Estimates from a network trained on simulations for known or invented materials (not calculations)

Compound, Symmetry, Theory, Bulk resistivity at room temperature [micro-ohm cm]
Tc-Bi compound Tc3Bi, Fm-3m, ML-PBEsol, 39.1
zirconium niobium carbide (ZrNb3C4), R-3m, ML-r2SCAN, 35.2
niobium aluminum carbide (Nb7Al4C4), Immm, ML-r2SCAN, 37.6
La5Zr3ZnFeRu2, I4/mcm, ML-PBEsol + spin-orbit coupling, 143
palladium phosphide (Pd2P), P-62m, ML-r2SCAN, 64
PtGa, I41/amd, ML-r2SCAN, 16.2
tungsten boride (W4B), C2/m, ML-PBEsol, 21.7
Sc3MnH4Ca2, P3m1, ML-r2SCAN, 70
Hf3Zr2SnB8, P63mc, ML-PBEsol, 10.1
sodium scandium gallium arsenide (NaSc4Ga5As2), I4_1/amd, ML-r2SCAN, 55
Ag-Pd-Pt-Rh compound AgPd5Pt7Rh18, I-4m2, ML-PBEsol, 20.1
europium osmium oxide (Eu3OsO7), Cmcm, ML-r2SCAN, 94
Ta5Mn, P63mc, ML-PBEsol + spin-orbit coupling, 47
Ta3S2, I4/mmm, ML-r2SCAN, 26.4
La6Al2SnI6, Pmn21, ML-PBEsol + spin-orbit coupling, 101
lanthanum platinum tin silicide (La2Pt3SnSi4), P-4m2, ML-PBEsol + spin-orbit coupling, 27.8
Sr3Ge2C11, Pc, ML-r2SCAN, 23.3
OPdZn, Cmcm, ML-r2SCAN, 19.9
MgCd2InH2, Cmm2, ML-r2SCAN, 14.2
Pt-Al-Sn compound PtAlSn, F-43m, ML-r2SCAN, 7.6
Mg-Ag-Ga compound Mg2Ag5Ga3, C2/c, ML-r2SCAN, 16.3
Th3ReC4, Pmmm, ML-PBEsol, 44.2
Zr6Te3O2, C2/m, ML-r2SCAN, 110
ordered PtSn0.5Si0.5, P2_1/m, ML-r2SCAN, 16.7
Mg-Ni-Bi-Ag compound Mg3NiBi2Ag3, Imm2, ML-PBEsol + spin-orbit coupling, 20.0
zirconium calcium nitride (Zr2CaN), P6_3/mmc, ML-r2SCAN, 38.5
Sc3CNS, I4/mmm, ML-r2SCAN, 41.3
Cr-Fe compound CrFe2, Cmcm, ML-r2SCAN, 23.8
divanadium nitride, P-31m, ML-PBEsol, 32.0
Ca2PdCu3P4, P-4m2, ML-r2SCAN, 26.9
Y-Al-Sn compound Y3Al3Sn2, Pm, ML-r2SCAN, 35.9
iron palladium sulfide (Fe2PdS4), P4_122, ML-PBEsol, 106